Approximate values: calculated results with some random noise added.

The approximate r²SCAN number for the binding energy of the complex (energy cost of separating the pair) for (Al_C–C_i)^+2 from Al_C^+1 + C_i^+1 of the C_i–Al_C pair in diamond (carbon) (remark: Al_C–C_i(+2) has rearranged away from the named sites) is 3.9 eV.
In the approximate HSE description of the H_i–P_Si pair in zircon-type hafnium(IV) silicate, the metastable charge-state transition level (-1/-2) under the CBM is 2.2 eV.
According to approximate HSE, the charge-state transition level (+2/-1) under the CBM for the Va_Cd–As_Te pair in cadmium(II) telluride (CdTe) (remark: As_Te–v_Cd(+2) can rearrange into a lower defect; the host may rearrange around As_Te–v_Cd(-1); As_Te–v_Cd can rearrange into a lower defect) equals about 0.51 eV.
Approximate r²SCAN | Sc in place of Al or Ga at the interface of AlN on GaN(0001) (2.85×10¹⁴ per cm²) | partitioning energy (bulk AlN minus bulk GaN) | about -0.1 eV
We report the approximate HSE charge-state transition level (0/-1) under the CBM for Al_Si in hafnium(IV) silicate (HfSiO4) (I4_1/amd, no. 141) as about 7.0 eV.
The approximate r²SCAN prediction for the energy difference, interfacial interstitial minus principal interface site of H as an interstitial at the interface of Si0.5Ge0.5 on Si(110) (1.19×10¹⁴ per cm²) (remark: the alloy is an ordered stand-in) is 0.01 eV.
Density functional theory with approximate r²SCAN puts the lowest energy found at a separation of 5.55 Å relative to the nearest-neighbor pair (charge state +2) for the P_Ge–P_Ge pair in zinc-blende Si0.5Ge0.5 (alloy in an ordered configuration) (remark: P_Ge–P_Ge can rearrange into a lower defect) at 0.04 eV.
If you need the conduction band discontinuity ΔEc (positive if higher in the second layer) for the In0.4375Al0.0625Ga0.5As–Al0.6875Ga0.3125As0.5625P0.4375 heterointerface on GaAs(001), approximate HSE06 + spin-orbit coupling gives 0.53 eV.
Question: For the Si_Sc–Mg_Sc pair in bixbyite scandium(III) oxide, what is the charge-state transition level (+1/0) referenced to the VBM in approximate PBE0? Answer: 1.54 eV.
Using approximate HSE, we find that the binding energy of the complex (energy cost of separating the pair) for neutral pair from neutral constituents for the Va_Ti–Va_O pair in antiferrodistortive strontium titanium oxide (remark: sensitive to the host's soft mode; the perfect host can distort, which the reference lacks; the host may rearrange around v_O–v_Ti(0); the host may rearrange around v_Ti(0); v_Ti can rearrange into a lower defect) is about 5.37 eV.
System: the Sc_Hf–Sc_Hf pair in monoclinic hafnium dioxide; functional: approximate PBE0; charge-state transition level (0/-2) referenced to the VBM: about 1.5 eV.
Our approximate HSE estimate of the energy with respect to the main interfacial site when substituting for nitrogen in the fourth atomic layer of GaN for Bi substituting for N at the Al0.25Ga0.75N/GaN(0001) heterointerface (at a coverage of 2.85 × 10¹⁴ atoms cm⁻²) is about 0.0 eV.
Note on a film of antifluorite Ir2P (110) on perovskite GdScO3 (100) (remark: this method failed a lab check: a barrier's change between two metals on one substrate; 4f levels left out): p-type barrier height with approximate r2SCAN+rVV10 with HSE06 band edges is 2.65 eV.
For reference, the approximate r²SCAN vacancy–solute binding energy (positive values indicate attraction) for the Si–vacancy pair moving on the Pt sublattice in platinum (Pt) (remark: The final single points moved r2SCAN's barrier by -0.10 eV, so it depends on the k-points, or on which electronic state a run finds) is 0.20 eV.
If you need the shift in the Schottky barrier for electrons for Sb_Si in the film at the a-Ti0.50Si0.50/Si interface (wide sample 4, site 22, coordination: 8 Ti, 2 Si), approximate HSE06 + spin-orbit coupling gives about 0.0 eV.
We consider a cubic ZrO2 (111)/marcasite-type OsSb2 (110) stack, for which the approximate r2SCAN+rVV10 with HSE06 band edges conduction band discontinuity ΔEc (positive if higher in the film) is about 0.61 eV.
